Surrogate-model predictions

crystal, functional, remark, result
tetragonal MnO₂(110) on top of tetragonal CdZnTe₂(112) [zincblende (110)], ML-r2SCAN+rVV10, -, work of separation (WoS) 1.05 J/m2
trigonal Ta₂C(0001) on top of cubic ZrRu(110), ML-r2SCAN+rVV10, -, work of separation (WoS) 5.12 J/m2
Cd(0001) deposited on Y-terminated YB₂(112̄1), ML-r2SCAN+rVV10, "this method has passed no lab check, and failed one on pairs that react", interfacial cleavage energy 1.61 J/m2
pyrite-type PdAs₂(100) on top of monoclinic Li₃TaO₄(001), ML-r2SCAN+rVV10, this method failed a lab check: work of separation, work of separation (WoS) 0.66 J/m2
Im-3m Ta(110) on Pm-3m KMgH3(110), ML-r2SCAN+rVV10, this method failed a lab check: work of separation, work of separation (WoS) 1.75 J/m2
tetragonal WO₃(001) on top of cubic AlP(110), ML-r2SCAN+rVV10, -, work of separation (WoS) 0.78 J/m2
hexagonal SrCuAs(112̄0) on top of orthorhombic ZnSb(100), ML-r2SCAN+rVV10, -, work of separation (WoS) 1.18 J/m2
face-centered cubic Ni(100) on top of cubic YZn(110), ML-r2SCAN+rVV10, -, work of separation (WoS) 3.96 J/m2
α-W(110) on top of cubic TaN(100), ML-r2SCAN+rVV10, -, work of separation (WoS) 4.09 J/m2
hexagonal TaS₂(0001) on top of cubic LaTe(100), ML-r2SCAN+rVV10, -, work of separation (WoS) 1.84 J/m2
cubic HfN(100) on top of cubic InAs(100), ML-r2SCAN+rVV10, this method failed a lab check: work of separation, work of separation (WoS) 1.73 J/m2
pyrite-type CuS₂(100) on top of tetragonal Ba₂SnO₄(001), ML-r2SCAN+rVV10, this method failed a lab check: work of separation, work of separation (WoS) 0.48 J/m2
hexagonal ScAl₃C₃(0001) on top of hexagonal GaN(112̄0), ML-r2SCAN+rVV10, -, work of separation (WoS) 2.09 J/m2
β-Ta₂N(0001) on top of C15 YRh₂(111), ML-r2SCAN+rVV10, -, work of separation (WoS) 4.12 J/m2
monoclinic ZnSiO₃(110) on top of cubic CaO(100), ML-r2SCAN+rVV10, -, work of separation (WoS) 0.73 J/m2
Pnma Ru2Si(001) on P63/mmc Hf(0001), ML-r2SCAN+rVV10, -, work of separation (WoS) 5.1 J/m2
monoclinic TaSe₃(101̄) on top of L21 Co₂MnSn(111), ML-r2SCAN+rVV10, -, work of separation (WoS) 1.82 J/m2
rhombohedral BaTiF₆(011̄2) on top of cubic CdS(110), ML-r2SCAN+rVV10, -, work of separation (WoS) 0.36 J/m2
hexagonal Sc₅Ge₃(101̄0) on top of hexagonal Re(0001), ML-r2SCAN+rVV10, -, work of separation (WoS) 3.88 J/m2
hexagonal Ho(0001) on top of A15 Cr₃Si(110), ML-r2SCAN+rVV10, -, work of separation (WoS) 4.14 J/m2
orthorhombic Bi₂O₂S(021) on top of rhombohedral NaInSe₂(011̄2), ML-r2SCAN+rVV10, -, work of separation (WoS) 0.43 J/m2
fcc Co(111) on top of CrB-type NiB(010), ML-r2SCAN+rVV10, -, work of separation (WoS) 3.78 J/m2
tetragonal MoSi₂(110) on top of cubic LaRh₂(111), ML-r2SCAN+rVV10, -, work of separation (WoS) 3.12 J/m2
hexagonal TaB₂(0001) on top of monoclinic NbAs₂(201̄), ML-r2SCAN+rVV10, -, work of separation (WoS) 3.85 J/m2